We used a machine-learned model to estimate what the named method would give for every value below; these are not calculations or measurements. Some random noise has been added.

Surrogate r2SCAN | Mo(110) on B-ended TiB2(0001) (aluminium diboride structure) with H at a coverage of 0.39 ML between them (remark: not checked against measurements) | relaxed adhesion energy (work per area to split the interface, minimized over which surface keeps the impurity) | about 4.40 J/m2
For Nb-ended Nb2AlC(0001) (211 MAX structure) coated with In(101), with B at 3/4 monolayer coverage at the boundary (remark: not checked against measurements), the relaxed work of adhesion expected from surrogate r2SCAN is about 2.1 J/m².
According to surrogate r2SCAN+rVV10, the relaxed work of separation (impurity left on the energetically preferred surface) for the Co(0001)/Sn-ended SrSnO3(010) (orthorhombic perovskite structure) boundary decorated with Ti at a dose of 1.0e15 cm^-2 (remark: this method failed a lab check: a work of adhesion's change between two substrates) equals 3.34 J/m2.
According to surrogate r2SCAN+rVV10, the relaxed interfacial work of separation for Au(001) on CaWO4(001) (scheelite structure) with B at 8.3 atoms per nm² trapped beneath the film (remark: this method failed a lab check: a work of adhesion's change between two substrates) equals about 0.77 J/m2.
Surrogate r2SCAN | the Ag(111)/Ta-ended TaN(0001) (ε-TaN structure) interface after the addition of F impurities at 1.1e15 cm⁻² (remark: not checked against measurements) | relaxed separation energy per unit area | 0.2 J/m2
Applied to the W(110)/TaN-ended ε-Fe2N-type Ta2N(10-11) junction incorporating a sheet density of 1.1e15 O atoms per cm² (remark: not checked against measurements), surrogate r2SCAN gives the work of adhesion (energy per area to part the interface into relaxed surfaces, leaving the impurity where the energy is lower) as 1.8 J/m2.
Within surrogate r2SCAN+rVV10, the relaxed separation work for Sr(111) deposited over 3.4 atoms/nm² of N on C-ended WC(0001) (tungsten carbide structure) (remark: this method has passed no lab check, and failed one on pairs that react) comes to about 3.2 J/m2.
For a system consisting of Cu(111) in contact with Nb-ended NbB2(0001) (aluminium diboride structure) across an interface containing B at 2.7 atoms per nm² (remark: this method has passed no lab check, and failed one on pairs that react), the surrogate r2SCAN+rVV10 work of adhesion (energy per area to part the interface into relaxed surfaces, leaving the impurity where the energy is lower) is about 4.4 J/m2.
The value we adopt for the surrogate r2SCAN+rVV10 relaxed work of separation of N-ended Ti3AlN(001) (antiperovskite structure) covered first with C at a dose of 7.4e14 cm^-2 and then with Ba(110) (remark: this method has passed no lab check, and failed one on pairs that react) is 1.8 J/m2.
